Estimates, from a fitted model

Columns: ML-estimated electron work function [electron-volts]; ML-estimated compression modulus [GPa]; ML-estimated Debye temperature [K]
Ca3BaO is 2.8 27.7 232
AuGa4 is 4.3 77 231
H12Ag2CuAs8C4 is 4.8 15.3 192
Sb2.7As1.3 is 4.6 43.1 223
SiAu2 is 4.9 132 189
intermetallic HoOs2 is 3.6 225 270
TlBi0.11Sb0.89Te2 is 4.8 33.5 162
B0.95P0.05W is 4.8 360 539
gadolinium lutetium oxide (GdLuO3) is 3.8 155 394
H6PdCNCl3 is 5.2 13.7 224
intermetallic NiTl is 4.1 95 238
Yb5Ge2.7O0.3 is 2.9 61 220
calcium palladium oxide (CaPdO2) (R-3m, #166) is 4.4 121 413
zinc tin nitride (Zn0.39Sn1.61N2) is 4.6 121 395
lanthanum strontium boride (La0.11Sr0.89B6) is 2.9 163 806
lutetium carbide (LuC6) (Pm-3m, #221) is 4.5 160 486